At the ML-r2SCAN+rVV10 with HSE06 band edges level, 1L-ZrS3 contacted by Mo(110) (remark: this method failed a lab check) shows an n-SBH of -0.04 eV.

At the ML-HSE06 with spin-orbit coupling where it matters, over all directions level, CdTl2GeS4 (I-42m) shows an electron band mass of 0.41 m0.